ML-r²SCAN predicts that La7PrSm8O24 in C2/m has a hole effective mass of 4 mₑ.
ML-r2SCAN+U predicts that TlCo2O4 in P2/m has a hole effective mass of 1.1 mₑ.
ML-r2SCAN+rVV10 predicts that VAg3Te2S2 in Pmn21 has a hole effective mass of 0.7 mₑ.
ML-r²SCAN predicts that Mg2NbN3 in C222 has a hole effective mass of 1.1 mₑ.